According to ML-r²SCAN+rVV10, amorphous Ge–As–Te (17 at.% Ge, 31 at.% As and 52 at.% Te) (remark: a learned potential made the glass) has a mass density ρ_m of 5.26 g/cm3.
At the ML-r²SCAN+rVV10 level, amorphous Ge59Fe41 oxide (remark: a learned potential made the glass) shows a mass density ρ_m of 4.24 g/cm3.
At the ML-r²SCAN+rVV10 level, amorphous TiGeOx (Ti:Ge = 54:46) (remark: a learned potential made the glass) shows a mass density ρ_m of 3.90 g/cm3.
According to ML-r²SCAN+rVV10, amorphous Zr75Ca25 oxynitride with 79% N (remark: a learned potential made the glass) has a mass density ρ_m of 4.87 g/cm3.
At the ML-DFT-r2SCAN level, amorphous Ni–Ge–N (77 at.% Ni, 19 at.% Ge and 4 at.% N) (remark: a learned potential made the glass) shows a mass density ρ_m of 8.64 g/cm3.
At the ML-r²SCAN+rVV10 level, amorphous Si-Mg-O-N (cation ratio Si:Mg = 94:6, N/(N+O) = 0.15) (remark: a learned potential made the glass) shows a mass density ρ_m of 2.41 g/cm3.
According to ML-r²SCAN+rVV10, amorphous SiBLiOx (Si:B:Li = 79:12:9) (remark: a learned potential made the glass) has a mass density ρ_m of 2.19 g/cm3.
At the ML-r²SCAN+rVV10 level, amorphous Ti51W26La23 oxide (remark: a learned potential made the glass) shows a mass density ρ_m of 5.40 g/cm3.